Surrogate-model predictions for materials that may not exist

ML-r2SCAN+rVV10 with HSE06 band edges run on tetragonal platinum(II) sulfide (101) covered by tetragonal calcium tungstate (001) finished: VBO (CaWO₄ relative to PtS) = -3.4 eV
ML-r2SCAN+rVV10 run on SrCaZnBi₂ in Cmc2₁, #36, Ca_Sr + Sr_Ca antisite pair, charge: 0 finished: energy required to interchange two atoms on nearby lattice sites = 0.4 eV
ML-r2SCAN+rVV10 run on rhodium(111) in contact with Sn-ended 211 MAX-structured titanium tin carbide (0001) (remark: this method failed a lab check) finished: work of separation (WoS) = 3.7 J/m²
ML-r2SCAN+rVV10 with HSE06 band edges run on cubic barium oxide (100) covered by cubic gallium nitride (110) finished: VBO (GaN relative to BaO) = 0.6 eV
ML-r2SCAN meta-GGA run on Fe5Si2Ge8Pd5 in P1, (010) surface finished: r²SCAN adsorption energy of S = -1.0 eV
ML-r2SCAN, quasi-harmonic to first order run on BaMg₂Ge₂O₇ in Pnma, #62 finished: r²SCAN orientation-averaged coefficient of linear thermal expansion at 300 K = 11 ppm/°C
ML-r2SCAN meta-GGA run on LaZn₄ on a zinc telluride (001) substrate finished: interface energy E_int = -0.2 J/m²
ML-r2SCAN+rVV10 run on Y2Co2SnC in Pmc21 finished: Drude plasma energy ħΩ_p = 1.6 eV
ML-r2SCAN meta-GGA run on amorphous SiO₂/HfO₂ with a mixed-oxide dipole layer (75% Ba, 25% Ga) (remark: a learned potential made the glass; this method failed a lab check; the HfO2 is largely crystalline) finished: V_t shift = -1.06 V
ML-r2SCAN meta-GGA run on Li₅TiP₃ in C2/c, #15, neutral Ti vacancy, titanium-rich environment finished: formation energy = 4.2 eV
ML-HSE06 hybrid DFT run on Ga₉Te₂Se₁₀ in Pnc2, #30 finished: predicted E_g = 1.5 eV
ML-r2SCAN+rVV10 run on PbPtS₃ in Pnma, #62, temperature: 300 finished: κ_L (avg., isotopically pure, 300 K, r2SCAN-BTE) = 4 W m⁻¹ K⁻¹
an ML model of a dielectric-dependent hybrid + spin-orbit coupling run on SrZrO3/KTaO3 on BaTiO3(001) (remark: this method failed a lab check) finished: VBO (SrZrO₃ relative to KTaO₃) = -0.3 eV
ML-r2SCAN meta-GGA run on BaMg₃Ni in P2₁/m, #11 finished: predicted E_g = 0.0 eV
ML-r2SCAN meta-GGA run on La₂PtAu₃As₄ in P4̄m2, #115 finished: shear modulus G = 22 GPa
ML-r2SCAN+rVV10 run on melt-quenched amorphous SnO₂–In₂O₃–ZnO (60.4 mol% SnO₂, 18.3 mol% In₂O₃, 21.3 mol% ZnO) (remark: a learned potential made the glass) finished: energy of formation = -1.7 eV per atom